Machine-learning estimates, not calculations

ZrTe₃(001)/CaAg(001) junction by estimated r2SCAN+rVV10 -> work of separation 1.3 J m-2
Ni₂In₃(011̄1)/AlInN₂(010) [wurtzite (10-10)] junction by estimated r2SCAN+rVV10 (remark: this method failed a lab check: work of separation) -> work of separation 1.8 J m-2
Cu₃NbS₄(110)/ZnSnF₆(011̄2) junction by estimated r2SCAN+rVV10 -> work of separation 0.5 J m-2
Pm-3m SmRh(100) on Pa-3 MgTe2(100) by estimated r2SCAN+rVV10 (remark: this method failed a lab check: work of separation) -> work of separation 2.4 J m-2